# Values estimated by a neural network for real and hypothetical materials (not calculations)

When Cr3CuO6 (P-1, No. 2) is calculated with ML-r2SCAN, the widest phononic band gap is 3 1/cm.
When Mn3Sn2 (Pnma, No. 62) is calculated with ML-r2SCAN, the widest phononic band gap is 1 1/cm.
We ran ML-r2SCAN+U on CoMnN4O12 (P1) and found that its widest phononic band gap is 356 1/cm.
We ran ML-r2SCAN on AuCa (P-62m, No. 189) and found that its widest phononic band gap is 13 1/cm.